Calculated results with some random noise added

With approximate HSE06, we obtain for the Hf_Ga-Be_Ga complex in β-gallia (#12) a pairing energy for Be_Ga^- + Hf_Ga^+ → (Be_Ga–Hf_Ga)^0 (energy released on pairing) of 0.77 eV.
Calculations on the V_N-V_Ga complex in wurtzite gallium(III) nitride with approximate HSE06 yield a pairing energy for V_Ga^0 + V_N^+ → (V_Ga–V_N)^+ (energy released on pairing) of 2.12 eV.
With approximate HSE06, we obtain for the H_i-Ge_Y complex in cubic yttrium(III) oxide (#206) a pairing energy for Ge_Y^+ + H_i^- → (Ge_Y–H_i)^0 (energy released on pairing) of 0.99 eV.
Calculations on the Zr_Al-B_Al complex in w-aluminum nitride with approximate HSE06 (remark: some electrons of B_Al–Zr_Al(-2) may be the host's own) yield a pairing energy for B_Al^0 + Zr_Al^- + e⁻ → (B_Al–Zr_Al)^2- (energy released on pairing) of 0.93 eV.
With approximate HSE06, we obtain for the Si_N-Al_Si complex in β-silicon nitride a pairing energy for EF at the CBM (energy released on pairing) of -1.09 eV.
With approximate HSE06, we obtain for the V_Zr-V_O complex in monoclinic ordered Hf0.5Zr0.5O2 (#7) (an ordered alloy) (remark: v_Zr can rearrange into a lower defect) a pairing energy for V_O^+ + V_Zr^4- → (V_O–V_Zr)^3- (energy released on pairing) of 1.26 eV.
With approximate HSE06, we obtain for the H_i-Ga_Si complex in alpha-quartz silicon dioxide a pairing energy for Ga_Si^- + H_i^- → (Ga_Si–H_i)^2- (energy released on pairing) of -0.88 eV.
Calculations on the H_i-F_O complex in zircon (ZrSiO4) with approximate HSE06 yield a pairing energy for F_O^+ + H_i^- → (F_O–H_i)^0 (energy released on pairing) of 1.33 eV.
With approximate HSE06, we obtain for the V_C-Ga_Si complex in 4H-silicon carbide a pairing energy for Ga_Si^- + V_C^2+ → (Ga_Si–V_C)^+ (energy released on pairing) of 1.75 eV.
With approximate HSE06, we obtain for Sc on Hf's site next to Ta on Hf's site in monoclinic HfO2 (P21/c) a pairing energy for Sc_Hf^- + Ta_Hf^0 → (Sc_Hf–Ta_Hf)^- (energy released on pairing) of 0 eV.
With approximate HSE06, we obtain for the C_Si-As_Si complex in zinc-blende Si0.5Ge0.5 (an ordered alloy) (remark: C_Si(0) can rearrange into a lower defect) a pairing energy for neutral defects (energy released on pairing) of -0.4 eV.
Calculations on the V_Al-Hf_Al complex in theta-aluminium oxide with approximate HSE06 (remark: v_Al(-3) may not be converged) yield a pairing energy for Hf_Al^+ + V_Al^3- → (Hf_Al–V_Al)^2- (energy released on pairing) of 1.96 eV.